Rough figures, taken from calculations and perturbed at random

approximate HSE06 run on β-Ga2O3 (space group C2/m), iron atom occupying a gallium site paired with an indium atom occupying a gallium site finished: binding energy (positive if they attract) (Fermi level at the conduction band's bottom) = -0.24 eV
approximate HSE06 run on Si-I, extra, interstitial O atom beside a C_Si substitution finished: binding energy when E_F lies at the conduction band's bottom = 0.06 eV
approximate HSE06 run on polar orthorhombic HfO2, Mg at a Hf site (remark: the host may rearrange around Mg_Hf(+1); the host may rearrange around Mg_Hf(0)) finished: energy of the +1/0 transition above the valence band top = 1.15 eV
approximate HSE06 run on α-quartz GeO2, Al_Ge substitutional defect with Al substituting for Ge as its nearest neighbour finished: binding energy associated with Al_Ge(-1) + Al_Ge(-1) → Al_Ge–Al_Ge(-2) = -0.95 eV
approximate HSE06 run on ZnTe (space group F-43m), Al_Zn substitution paired with P substituting for Te finished: neutral complex dissociation energy = 2.91 eV
approximate HSE06 run on bixbyite In2O3, W_In-H_i pair finished: E_B (neutral) = -0.3 eV
approximate HSE06 run on corundum (Al2O3), C-on-O substitution in the first coordination shell of Cl occupying one O site (remark: C_O–Cl_O(+7) has rearranged away from the named sites; C_O–Cl_O(+7) may not be converged; the host may rearrange around C_O–Cl_O(+7); C_O(+6) may not be converged) finished: pair binding energy at total charge +7 = -2.48 eV
approximate r2SCAN run on wurtzite GaN, substitutional Hf on the Ga sublattice diffusing with a Ga vacancy in charge state -2 finished: hopping barrier for long-range diffusion (within the (0 0 1) plane) = 2.5 eV
approximate HSE06 run on wurtzite AlN, Li_Al-Mg_Al pair finished: ε(0/-1) measured down from the conduction band edge = 4.35 eV
approximate r2SCAN run on Ir (space group Fm-3m), Mg hopping via vacancies, fcc, on Ir's site, paired with a vacancy of Ir finished: diffusion barrier (in all three dimensions) = 2.55 eV
approximate HSE06 run on Hf0.5Zr0.5O2 in hafnia's polar orthorhombic form, with Hf and Zr in alternate (001) planes, W_Hf-V_Hf complex (remark: W_Hf–v_Hf(-4) may not be converged; W_Hf–v_Hf can rearrange into a lower defect; a level of W_Hf–v_Hf may be missing) finished: transition level for -3/-4 relative to the VBM = 4.45 eV
approximate HSE06 run on zinc-blende GaAs, C_As-Te_As complex finished: binding energy for C_As(-1) + Te_As(+1) → C_As–Te_As(0) = 0.41 eV